| Crystal | Space group | System | Functional | Remark | Result |
|---|---|---|---|---|---|
| mercury telluride HgTe2 | Pa-3 | - | ML-DFT-r2SCAN | - | bulk modulus B_0 36.4 GPa |
| InP/Al0.875Ga0.125As0.3125P0.6875 heterojunction (substrate: GaAs0.3125P0.6875(001)) | - | - | ML-HSE06+SOC | this method failed a lab check | conduction band lineup (Al0.875Ga0.125As0.3125P0.6875 measured from InP) 0.07 eV |
| amorphous Sb17Ge16Te38Se29 | - | - | ML-r2SCAN+rVV10 | a learned potential made the glass | formation energy relative to the pure elements -0.07 eV atom⁻¹ |
| Y2AuSbO6 | P21/c | - | ML-HSE06, on the structure from r2SCAN+U | - | high-frequency dielectric constant 4.26 |
| zirconium titanium ruthenium carbide Zr16TiRu3C20 | P63mc | (10-10) face | ML-DFT-r2SCAN | - | workfunction 3.62 eV |
| Al0.9375Ga0.0625P/In0.1875Al0.6875Ga0.125As on GaAs(001) | - | - | ML-HSE06+SOC | this method failed a lab check | valence band lineup (Al0.9375Ga0.0625P measured from In0.1875Al0.6875Ga0.125As) -0.56 eV |
| GaAs0.25Sb0.75/In0.75Ga0.25P heterojunction (substrate: Ge(110)) | - | - | ML-HSE06+SOC | this method failed a lab check | valence band lineup (GaAs0.25Sb0.75 measured from In0.75Ga0.25P) 1.26 eV |
| Cd0.0625Mg0.9375S/AlP heterojunction (substrate: GaAs(001)) | - | - | ML-HSE06+SOC | this method failed a lab check | valence band lineup (Cd0.0625Mg0.9375S measured from AlP) -1.71 eV |
| RbBi5Se8 | C2/m | (20-1) surface | ML-DFT-r2SCAN | - | E_vac − E_VBM 4.62 eV |
| Nb6WRh | I4/mmm | - | ML-DFT-r2SCAN | - | plasma energy ħω_p 5.34 eV |
| Ti2GeN | Cmcm | - | ML-DFT-r2SCAN | without LO-TO splitting | maximum zone-center phonon frequency (no LO-TO splitting) 602 cm-1 |
| Si14Mo3W7C2 | I4/mmm | - | ML-DFT-r2SCAN | - | formation enthalpy -0.29 eV atom⁻¹ |
| Ta6Be2CdN12 | I4122 | (001) surface | ML-r2SCAN+rVV10 | - | E_vac − E_VBM 5.14 eV |
| amorphous silicon yttrium barium magnesium oxynitride (Si0.7Y0.13Ba0.08Mg0.09O1.328N0.291) | - | - | ML-DFT-r2SCAN | a learned potential made the glass | static relative permittivity ε_r 8.1 |
| KBiS2 (potassium bismuth disulfide) | R-3m | (10-14) face | ML-DFT-r2SCAN | - | E_vac − E_VBM 4.75 eV |
| Pnma LaYO3(001)/P42/mnm MoO2(101) stack | - | - | ML-r2SCAN+rVV10 | this method failed a lab check | W_sep 2.43 J/m2 |
| amorphous W68Al11Co12Mo9 | - | - | ML-DFT-r2SCAN | a learned potential made the glass; the modulus is about 15% above a fully relaxed glass's | elastic modulus (E) 206 GPa |
| crystalline Zr3ScN4 on amorphous HfSiO4 | - | - | ML-DFT-r2SCAN | a learned potential made the glass; this method failed a lab check | effective gate work function φ_m,eff 3.66 eV |
| HfTe2/monolayer HfS2 | - | - | ML-r2SCAN+rVV10 | - | unrelaxed work of separation W_sep 0.22 J/m2 |
| potassium beryllium tin selenide K2BeSnSe4 | I-42m | - | ML-r2SCAN and r2SCAN+rVV10 | - | static dielectric constant ε_0 8.3 |
| GdSbO4 | C2/c | - | ML-r2SCAN, quasi-harmonic to first order | - | direction-averaged linear expansion coefficient α_L(300 K) computed with the r2SCAN functional 7.6 ×10⁻⁶ K⁻¹ |
| Sc3TiAl8 | R3m | (0001) surface | ML-RPBE | - | energy of sulfur adsorption with the revised Perdew–Burke–Ernzerhof (RPBE) functional -2.34 eV |
| lithium magnesium copper oxide Li8Mg3Cu4O9 | C2/c | - | ML-DD-r2SCANH with spin-orbit coupling | - | predicted energy gap 4.23 eV |
| SrMgAg2Au4 intermetallic | R-3m | (01-12) face | ML-RPBE | - | OH adsorption energy (RPBE) -0.57 eV |